According to ML-r²SCAN+rVV10 with HSE06 band edges, I4/mmm Th2N2Te(101) on Fddd RuAl2(001), fit 2 has a band offset VBM(Th₂N₂Te) − VBM(RuAl₂) of -1.13 eV.

According to ML-r²SCAN+rVV10 with HSE06 band edges, the trigonal BaMg₂Sb₂ (0001)/trigonal MgBe₂N₂ (0001) interface has a band offset VBM(BaMg₂Sb₂) − VBM(MgBe₂N₂) of 1.65 eV.

At the ML-r²SCAN+rVV10 with HSE06 band edges level, the cubic CaS (100)/hexagonal PbI₂ (0001) [4H polytype] interface shows a band offset VBM(CaS) − VBM(PbI₂) of 1.21 eV.

According to ML-r²SCAN+rVV10 with HSE06 band edges, the perovskite LaLuO₃ (100)/NaAlS₂ (10-14) (R-3m) interface has a band offset VBM(LaLuO₃) − VBM(NaAlS₂) of -1.15 eV.

According to ML-r²SCAN+rVV10 with HSE06 band edges, the tetragonal Ba₂SnO₄ (001)/tetragonal Ba₂ZrO₄ (001) interface has a band offset VBM(Ba₂SnO₄) − VBM(Ba₂ZrO₄) of -0.12 eV.

At the ML-r²SCAN+rVV10 with HSE06 band edges level, the rhombohedral AlF₃ (11-20)/trigonal MgO₂H₂ (0001) interface shows a band offset VBM(AlF₃) − VBM(MgO₂H₂) of -6.34 eV.

At the ML-r²SCAN+rVV10 with HSE06 band edges level, the PuBr3-type DyCl₃ (001)/cubic Ge (100) interface, coincidence cell 4 (remark: 4f levels left out) shows a band offset VBM(DyCl₃) − VBM(Ge) of -3.96 eV.

According to ML-r²SCAN+rVV10 with HSE06 band edges, the rhombohedral KLaO₂ (10-11)/cubic PbSe (100) interface has a band offset VBM(KLaO₂) − VBM(PbSe) of -2.05 eV.

According to ML-r²SCAN+rVV10 with HSE06 band edges, P-3m1 Pd3P2S8(0001) on I4mm BaSrTi2O6(100) [perovskite (110)], fit 3 has a band offset VBM(Pd₃P₂S₈) − VBM(BaSrTi₂O₆) of -0.19 eV.

At the ML-r²SCAN+rVV10 with HSE06 band edges level, the orthorhombic CsCuO (110)/half-Heusler TaRuSb (110) interface shows a band offset VBM(CsCuO) − VBM(TaRuSb) of -0.19 eV.

At the ML-r²SCAN+rVV10 with HSE06 band edges level, the chalcopyrite CuBS₂ (110)/hexagonal MoTe₂ (0001) interface shows a band offset VBM(CuBS₂) − VBM(MoTe₂) of -0.89 eV.

At the ML-r²SCAN+rVV10 with HSE06 band edges level, the cubic SiGe (110)/orthorhombic GeS (100) interface shows a band offset VBM(SiGe) − VBM(GeS) of 0.56 eV.

According to ML-r²SCAN+rVV10 with HSE06 band edges, the 4H-CdBr₂ (0001) [4H polytype]/tetragonal RbAlF₄ (001) interface, coincidence cell 2 has a band offset VBM(CdBr₂) − VBM(RbAlF₄) of -0.26 eV.

At the ML-r²SCAN+rVV10 with HSE06 band edges level, the tetragonal MgF₂ (110)/trigonal SiO₂ (10-10) interface shows a band offset VBM(MgF₂) − VBM(SiO₂) of -1.46 eV.

According to ML-r²SCAN+rVV10 with HSE06 band edges, the cubic CrN (100)/tetragonal LaOBr (001) interface has a band offset VBM(CrN) − VBM(LaOBr) of 3.26 eV.

At the ML-r²SCAN+rVV10 with HSE06 band edges level, the cubic PbS (111)/monoclinic B₄C (010) interface shows a band offset VBM(PbS) − VBM(B₄C) of 1.07 eV.

According to ML-r²SCAN+rVV10 with HSE06 band edges, the hexagonal SrCuAs (10-10)/cubic SrO (100) interface has a band offset VBM(SrCuAs) − VBM(SrO) of 2.82 eV.

At the ML-r²SCAN+rVV10 with HSE06 band edges level, the zircon-type GdVO₄ (110)/monoclinic AlNbO₄ (20-1) interface, coincidence cell 2 (remark: 4f levels left out) shows a band offset VBM(GdVO₄) − VBM(AlNbO₄) of -1.55 eV.

According to ML-r²SCAN+rVV10 with HSE06 band edges, I4/mmm Ba4As2O(001) on F-43m InAs(110) has a band offset VBM(Ba₄As₂O) − VBM(InAs) of 0.14 eV.

According to ML-r²SCAN+rVV10 with HSE06 band edges, P-43m Cu3NbSe4(100) on Amm2 BaTiO3(100) has a band offset VBM(Cu₃NbSe₄) − VBM(BaTiO₃) of 1.46 eV.

At the ML-r²SCAN+rVV10 with HSE06 band edges level, P42/nmc ZrO2(100) on Fm-3m PbPo(110) shows a band offset VBM(ZrO₂) − VBM(PbPo) of -3.45 eV.

According to ML-r²SCAN+rVV10 with HSE06 band edges, the orthorhombic FeSe₂ (001)/cubic ZrO₂ (111) interface has a band offset VBM(FeSe₂) − VBM(ZrO₂) of 2.69 eV.

At the ML-r²SCAN+rVV10 with HSE06 band edges level, R-3m AgInO2(01-12) on I4/m Ba2CaWO6(112) shows a band offset VBM(AgInO₂) − VBM(Ba₂CaWO₆) of 1.25 eV.

At the ML-r²SCAN+rVV10 with HSE06 band edges level, Cmm2 V2MoO8(010) on P63/mmc MoSe2(0001) shows a band offset VBM(V₂MoO₈) − VBM(MoSe₂) of -1.85 eV.

According to ML-r²SCAN+rVV10 with HSE06 band edges, the rhombohedral Al₂O₃ (01-12)/cubic Ag₂O (100) interface has a band offset VBM(Al₂O₃) − VBM(Ag₂O) of -1.42 eV.

According to ML-r²SCAN+rVV10 with HSE06 band edges, the orthorhombic PbCl₂ (001)/rhombohedral Bi₂Se₃ (0001) interface has a band offset VBM(PbCl₂) − VBM(Bi₂Se₃) of -1.40 eV.

According to ML-r²SCAN+rVV10 with HSE06 band edges, the rhombohedral Ba₃As₂O₈ (0001)/orthorhombic RuGa₂ (001) interface has a band offset VBM(Ba₃As₂O₈) − VBM(RuGa₂) of -4.28 eV.

At the ML-r²SCAN+rVV10 with HSE06 band edges level, the tetragonal Ba₂OTe (001)/cubic Dy₂O₃ (110) interface (remark: 4f levels left out) shows a band offset VBM(Ba₂OTe) − VBM(Dy₂O₃) of 1.94 eV.

According to ML-r²SCAN+rVV10 with HSE06 band edges, the TiSi2-type RuAl₂ (001)/cubic TlBr (110) interface has a band offset VBM(RuAl₂) − VBM(TlBr) of 2.05 eV.

According to ML-r²SCAN+rVV10 with HSE06 band edges, P2/c ScNbO4(11-1) on P63/mmc MoTe2(0001) has a band offset VBM(ScNbO₄) − VBM(MoTe₂) of -2.97 eV.

According to ML-r²SCAN+rVV10 with HSE06 band edges, the cubic NaCl (100)/monoclinic ScNbO₄ (010) interface has a band offset VBM(NaCl) − VBM(ScNbO₄) of -0.18 eV.

At the ML-r²SCAN+rVV10 with HSE06 band edges level, P-1 In4Sn3O12(100) on Cmc21 Zn2PN3(100) shows a band offset VBM(In₄Sn₃O₁₂) − VBM(Zn₂PN₃) of -1.60 eV.